These calculated values have been blurred a little, so none is exact

## wurtzite aluminum nitride, (Si_Al + S_N) complex
approximate DFT-HSE06 results
binding energy (positive if they attract) (between neutral defects): 2.09 eV

## zinc-blende indium(III) phosphide, (V_In + Se_P) complex
approximate DFT-HSE06 results
remark: Se_P–v_In can rearrange into a lower defect; v_In can rearrange into a lower defect
binding energy (positive if they attract) (Se_P(+1) + v_In(-1) → Se_P–v_In(0)): 0.83 eV

## IGZO in P2/m, No. 10, (W_In + F_O) complex, ordered arrangement of the alloy atoms
approximate DFT-HSE06 results
binding energy (positive if they attract) (F_O(+1) + W_In(+1) → F_O–W_In(+2)): -0.39 eV

## baddeleyite (zirconium dioxide), (F_i + C_O) complex
approximate DFT-HSE06 results
remark: C_O–F_i(0) can rearrange into a lower defect; the host may rearrange around C_O–F_i(0); C_O–F_i can rearrange into a lower defect; F_i can rearrange into a lower defect
binding energy (positive if they attract) (C_O(+1) + F_i(-1) → C_O–F_i(0)): 1.98 eV

## 2H-molybdenum disulphide, (V_S + P_S) complex
approximate DFT-HSE06 results
remark: P_S–v_S(-3) has its parts in two layers
binding energy (positive if they attract) (P_S(-1) + v_S(-2) → P_S–v_S(-3)): -0.18 eV

## cubic gallium(III) arsenide, (Be_Ga + As_Ga) complex
approximate DFT-HSE06 results
binding energy (positive if they attract) (Fermi level at mid-gap): 0.24 eV

## wurtzite gallium(III) nitride in P63mc, No. 186, (O_N + Fe_Ga) complex
approximate DFT-HSE06 results
binding energy (positive if they attract) (Fe_Ga(-1) + O_N(+1) → Fe_Ga–O_N(0)): 0.84 eV

## cubic Sc2O3 in Ia-3, Mg on Sc's site next to Si on Sc's site
approximate DFT-HSE06 results
binding energy (positive if they attract) (Mg_Sc(-1) + Si_Sc(+1) → Mg_Sc–Si_Sc(0)): -0.02 eV

## hafnium orthosilicate in I41/amd, No. 141, (Si_Hf + B_Si) complex
approximate DFT-HSE06 results
binding energy (positive if they attract) (B_Si(0) + Si_Hf(0) → B_Si–Si_Hf(0)): 1.94 eV

## zinc-blende gallium antimonide, (H_i + Be_Ga) complex
approximate DFT-HSE06 results
binding energy (positive if they attract) (between neutral defects): 1.76 eV

## cubic boron nitride, (S_N + S_N) complex
approximate DFT-HSE06 results
binding energy (positive if they attract) (S_N(+1) + S_N(+1) → S_N–S_N(+2)): -0.9 eV

## beta-silicon carbide, (N_C + B_C) complex
approximate DFT-HSE06 results
binding energy (positive if they attract) (B_C(0) + N_C(+1) → B_C–N_C(+1)): 0.37 eV